Learned estimates of DFT results for real and hypothetical materials (not calculations).

Task: estimate the ML-r²SCAN result for Fe3PbGe2 in Cmmm.
Answer: ρλ along the most favorable axis 14.2 ×10⁻¹⁶ Ω m²

Task: estimate the ML-r²SCAN+U shifted to the HSE06 gap result for monoclinic Al1 Ca2 Mo1 O6 in P2$_{1}$/m, No. 11.
Answer: predicted E$_{onset}$ − E$_{g}$ 0.384 eV

Task: estimate the ML-r²SCAN result for tetragonal Au2 Li3 Mg2 Ti3 in I4/mmm, No. 139.
Answer: interband imaginary permittivity ε″ at 3 eV 10.8

Q: What does ML-r²SCAN+U shifted to the HSE06 gap give for monoclinic C1 Fe1 O7 Rb3 Si1 in P2$_{1}$/m, No. 11?
A: The η$_{max}$ of an ideal 0.5 μm thick solar cell (direct transitions only) is 0.5 %.